Q: What does ML-r²SCAN+rVV10 give for cubic Cs₂TeCl₆(100) on tetragonal SrWO₄(001) (remark: this method failed a lab check)?
A: The work of separation is 0.25 J/m^2.

Q: What does ML-r²SCAN+rVV10 give for cubic LiBr(100) on cubic SrTiO₃(100), fit 2 (remark: this method failed a lab check)?
A: The work of separation is 0.77 J/m^2.

Task: estimate the ML-r²SCAN+rVV10 result for cubic Pd(111) on hexagonal Pd₂Si(101̄0) (remark: this method failed a lab check).
Answer: work of separation 3.87 J/m^2

Q: What does ML-r²SCAN+rVV10 give for monoclinic Nb₂Se(001) on tetragonal BaTiO₃(100) (remark: this method failed a lab check)?
A: The work of separation is 1.11 J/m^2.

Task: estimate the ML-r²SCAN+rVV10 result for trigonal Ge₂Sb₂Te₅(0001) on monoclinic LaTaO₄(100) (remark: this method failed a lab check).
Answer: work of separation 0.34 J/m^2

Task: estimate the ML-r²SCAN+rVV10 result for cubic BeS(110) on orthorhombic SrZnO₂(001) (remark: this method failed a lab check).
Answer: work of separation 1.43 J/m^2

Task: estimate the ML-r²SCAN+rVV10 result for P-3m1 CaZn2As2(10-11) on P63/mmc BGaO3(11-20) (remark: this method failed a lab check).
Answer: work of separation 0.97 J/m^2

Q: What does ML-r²SCAN+rVV10 give for cubic ScRh₃(100) on cubic LaPd₃(100), fit 4 (remark: this method failed a lab check)?
A: The work of separation is 4.29 J/m^2.

Task: estimate the ML-r²SCAN+rVV10 result for P42/mnm MoO2(100) on P42/mnm TiO2(100) (remark: this method failed a lab check).
Answer: work of separation 2.51 J/m^2

Q: What does ML-r²SCAN+rVV10 give for cubic LaAlO₃(100) on monoclinic LaTaO₄(001), fit 2 (remark: this method failed a lab check)?
A: The work of separation is 2.07 J/m^2.

Task: estimate the ML-r²SCAN+rVV10 result for cubic ZrRh₃(111) on TiO₂(100) [P4₂/mnm] (remark: this method failed a lab check).
Answer: work of separation 1.77 J/m^2

Task: estimate the ML-r²SCAN+rVV10 result for cubic Pd₃Sn(111) on cubic MgO(100), fit 2 (remark: this method failed a lab check).
Answer: work of separation 0.77 J/m^2

Q: What does ML-r²SCAN+rVV10 give for Cmcm TiSi2(021) on Fm-3m PbSe(100) (remark: this method failed a lab check)?
A: The work of separation is 0.71 J/m^2.

Q: What does ML-r²SCAN+rVV10 give for tetragonal RbN₃(001) on cubic HfO₂(110) (remark: this method failed a lab check)?
A: The work of separation is 0.82 J/m^2.

Task: estimate the ML-r²SCAN+rVV10 result for orthorhombic VB(001) on tetragonal MnPt(001) (remark: this method failed a lab check).
Answer: work of separation 4.36 J/m^2

Q: What does ML-r²SCAN+rVV10 give for cubic IrAs₃(110) on orthorhombic SrHfO₃(010) (remark: this method failed a lab check)?
A: The work of separation is 1.14 J/m^2.